Estimates, from a fitted model

compound | ML-estimated band gap [electronvolts]
Eu0.4Zn0.6S, 2.4
Cu2ZnSn0.45Ge0.55S4, 1.8
Ba4Bi3Se8Cl, 1.0
Ba2HfSi4O12, 6.8
Al4CrSi2PO14, 4.6
Al4SnTe7 (Pc), 1.9
Fe0.14Be0.86Al2O4, 4.7
Sr3LaInAs4, 0.8
Rb4V6W3N24, 1.7
Sr2Bi2S3O2, 1.8
ZnCd3(TeCl2)2, 2.8
BaSr2Ge2Se6O, 2.5
K0.5Cs0.5NdTe2, 2.2
K1.6Bi0.4O, 1.5
Be2InAgTe4, 1.7
Sr3InBiO6, 2.9
Hg0.9Ga0.1As0.1S0.9, 1.6
CeO1.6S0.4, 2.6
MgLaAsS, 1.6
SrMgCo4O8, 1.5
Cu1.11Zn1.89Sb2O8, 2.8
PbSe0.85S0.15, 0.22
SnZnSe3, 1.7
Se3P2SO2F12 (P-1), 3.8